# Values estimated by a neural network for known or invented materials

amorphous B60Si33Mo7 oxide | ML-r2SCAN meta-GGA (remark: a learned potential made the glass) | static dielectric constant 3.97
trigonal MnRhPdIn (space group P-3m1, no. 164) | ML-DFT (PBEsol) | shear modulus 50 GPa